## Ba3AlHO4 in Pnma
ML-HSE06 hybrid DFT results
optical dielectric constant: 3.54

## β-In0.5Al1.5O3/β-AlGaO3 heterojunction, (010) orientation, at the in-plane lattice constant of β-Al0.75In0.25GaO3
an ML model of a dielectric-dependent hybrid with spin–orbit coupling results
remark: this method failed a lab check
hole barrier from β-Al1.5In0.5O3 into β-AlGaO3: -0.25 eV

## Sr0.5Pb0.5HfO3/Ba0.5Pb0.5Zr0.75Ti0.25O3 on YScO3(001)
an ML model of a dielectric-dependent hybrid with spin–orbit coupling results
remark: this method failed a lab check
hole barrier from Sr0.5Pb0.5HfO3 into Ba0.5Pb0.5Zr0.75Ti0.25O3: 0.24 eV

## film of ZnWO4(110) on cubic LaAlO3(110), fit 2
ML-r2SCAN+rVV10 results
remark: this method failed a lab check
work of interfacial separation: 1.62 J/m^2

## Na3Ta3TiCu6O17 in Cc
ML-HSE06 hybrid DFT results
optical dielectric constant: 4.49

## amorphous Ge77Hf23 oxide
ML-r2SCAN with HSE06's shift results
remark: a learned potential made the glass; this method failed a lab check
estimated Tauc gap energy E_T: 4.87 eV

## MgGa2GeO6 in P2_1/c
ML-r2SCAN meta-GGA results
electron band mass: 0.31 m0

## V(100)/1L-α-In2Se3 (octahedral In down) contact
ML-r2SCAN+rVV10 with HSE06 band edges results
remark: this method failed a lab check
Schottky barrier height for electrons: 0.15 eV

## Lu2Mo4O15 in R3m
ML-r2SCAN+U+rVV10 results
estimated band-gap energy: 3.78 eV

## amorphous In2O3-ZnO-HfO2 (33.5 mol% HfO2 and 24.2 mol% In2O3, balance ZnO)
ML-r2SCAN+rVV10 results
remark: a learned potential made the glass
Young's modulus E: 111 GPa

## Mg(NO3)2 (magnesium nitrate) in C2/c, (10-1) surface
ML-r2SCAN+U+rVV10 results
γ_surf: 0.29 J/m^2

## amorphous Si0.7Y0.3O1.42N0.29
an ML model of a learned potential results
density ρ: 3.33 g/cm3

## TiB (titanium monoboride) in Fm-3m, (331) surface
an ML model of the study of adsorption in HSE06+D4 (starting from r2SCAN's structures) results
adsorption energy ΔE_F calculated with HSE06+D4: -2.46 eV

## Ni8RuPt2 in P-1
ML-r2SCAN meta-GGA results
formation enthalpy: -0.01 eV/atom

## Mo2N(101)/BiGaO3(001) contact
ML-r2SCAN+rVV10 with HSE06 band edges results
remark: this method failed a lab check
Schottky barrier height for electrons: 0.76 eV

## amorphous Ge39Se37Sb21S3
ML-r2SCAN with HSE06's shift results
remark: a learned potential made the glass; this method failed a lab check
estimated Tauc gap energy E_T: 0.57 eV